Crystal, Symmetry, Case, Functional, Remark, Result
SrSn(AsO4)2, P-3, "(10-13) surface, from the bulk band edges", ML-DFT-HSE06, -, ionization energy 9.19 eV
orthorhombic PaYbO3, Pnma, -, ML-DFT-r2SCAN, -, ε_s 27.5
monolayer PbI2 on TaC(100), -, -, ML-r2SCAN+rVV10 with HSE06 band edges, this method failed a lab check, electron injection barrier -0.49 eV
a-Se51Te33As16, -, -, ML-r2SCAN+rVV10, a learned potential made the glass, elastic modulus 16.0 GPa
TiRe on Ge(001), -, -, ML-r2SCAN with HSE06 band edges, this method failed a lab check, electron injection barrier 0.46 eV
triclinic Ta4Ir4AcMg7O24, P1, -, ML-DFT-r2SCAN, -, G-modulus 75 GPa
amorphous Si70Mg30 oxynitride with 31% N, -, -, ML-r2SCAN with HSE06's shift, a learned potential made the glass; this method failed a lab check, predicted optical gap E_opt from Tauc extrapolation 5.37 eV
crystalline Hf3W on amorphous ZrO2 with 2 O/nm² between them, -, -, ML-DFT-r2SCAN, a learned potential made the glass, work of separation with slabs frozen at the interface geometry 4.28 J m-2